# Estimates from a network trained on simulations for materials that may not exist (not calculations)

When Sc2ZnTe4 (space group I-42d) is calculated with ML-r2SCAN+rVV10 shifted to the HSE06 gap, the ideal solar cell efficiency η (thickness L = 0.5 μm, direct absorption) is 22 %. We ran ML-r2SCAN+rVV10 shifted to the HSE06 gap on AsTeSe2 (space group P1) and found that its ideal solar cell efficiency η (thickness L = 0.5 μm, direct absorption) is 25 %. When GaAg2SbTe4S (space group R32) is calculated with ML-r2SCAN shifted to the HSE06 gap + spin-orbit coupling, the ideal solar cell efficiency η (thickness L = 0.5 μm, direct absorption) is 19 %. We ran ML-r2SCAN shifted to the HSE06 gap on Sr2DyNbO6 (space group P21/c) and found that its ideal solar cell efficiency η (thickness L = 0.5 μm, direct absorption) is 0 %. We ran ML-r2SCAN shifted to the HSE06 gap + spin-orbit coupling on Sr3Mg3In2Bi2S6O6 (space group P-1) and found that its ideal solar cell efficiency η (thickness L = 0.5 μm, direct absorption) is 8 %. When BiTa7O19 (space group C2/c) is calculated with ML-r2SCAN shifted to the HSE06 gap, the ideal solar cell efficiency η (thickness L = 0.5 μm, direct absorption) is 0 %. When K2RbVBr6 (space group Fm-3m) is calculated with ML-r2SCAN+U+rVV10 shifted to the HSE06 gap, the ideal solar cell efficiency η (thickness L = 0.5 μm, direct absorption) is 3 %. When NpWO4(OH)2 (space group P-1) is calculated with ML-r2SCAN shifted to the HSE06 gap, the ideal solar cell efficiency η (thickness L = 0.5 μm, direct absorption) is 13 %. We ran ML-r2SCAN shifted to the HSE06 gap on BiTaO4 (space group Cmc21) and found that its ideal solar cell efficiency η (thickness L = 0.5 μm, direct absorption) is 0 %. We ran ML-r2SCAN shifted to the HSE06 gap + spin-orbit coupling on C18H14ClN3O3 (space group Cm) and found that its ideal solar cell efficiency η (thickness L = 0.5 μm, direct absorption) is 2 %. When ZrN2Te (space group Pnma) is calculated with ML-r2SCAN+rVV10 shifted to the HSE06 gap, the ideal solar cell efficiency η (thickness L = 0.5 μm, direct absorption) is 19 %. When N18H30O2 (space group P-1) is calculated with ML-r2SCAN+rVV10 shifted to the HSE06 gap, the ideal solar cell efficiency η (thickness L = 0.5 μm, direct absorption) is 0 %. We ran ML-r2SCAN+U+rVV10 shifted to the HSE06 gap on Al2SrBr6Cl2 (space group P-3) and found that its ideal solar cell efficiency η (thickness L = 0.5 μm, direct absorption) is 0 %. When HfSeO4 (space group Cc) is calculated with ML-r2SCAN shifted to the HSE06 gap, the ideal solar cell efficiency η (thickness L = 0.5 μm, direct absorption) is 0 %. We ran ML-r2SCAN shifted to the HSE06 gap on Ca3GeN3H (space group C2/c) and found that its ideal solar cell efficiency η (thickness L = 0.5 μm, direct absorption) is 1 %. When SrCaAgF5 (space group R-3m) is calculated with ML-r2SCAN shifted to the HSE06 gap, the ideal solar cell efficiency η (thickness L = 0.5 μm, direct absorption) is 0 %. We ran ML-r2SCAN+rVV10 shifted to the HSE06 gap on SmAlSBr2F2 (space group C2/m) and found that its ideal solar cell efficiency η (thickness L = 0.5 μm, direct absorption) is 0 %. We ran ML-r2SCAN shifted to the HSE06 gap on Ba3LiAl3S9 (space group Cc) and found that its ideal solar cell efficiency η (thickness L = 0.5 μm, direct absorption) is 0 %. We ran ML-r2SCAN+rVV10 shifted to the HSE06 gap on BTe (space group P-3m1) and found that its ideal solar cell efficiency η (thickness L = 0.5 μm, direct absorption) is 2 %. When Ba3TiMn9V2O24 (space group P-1) is calculated with ML-r2SCAN+U shifted to the HSE06 gap, the ideal solar cell efficiency η (thickness L = 0.5 μm, direct absorption) is 11 %. When ordered Sn0.5Si0.5As (space group P3m1) is calculated with ML-r2SCAN shifted to the HSE06 gap, the ideal solar cell efficiency η (thickness L = 0.5 μm, direct absorption) is 7 %. When Cs2CdP4O12 (space group C2/c) is calculated with ML-r2SCAN shifted to the HSE06 gap, the ideal solar cell efficiency η (thickness L = 0.5 μm, direct absorption) is 0 %. We ran ML-r2SCAN shifted to the HSE06 gap on Na2NbSbN4 (space group I-4) and found that its ideal solar cell efficiency η (thickness L = 0.5 μm, direct absorption) is 1 %. We ran ML-r2SCAN shifted to the HSE06 gap on SiAg4PoP2S8 (space group P3m1) and found that its ideal solar cell efficiency η (thickness L = 0.5 μm, direct absorption) is 15 %.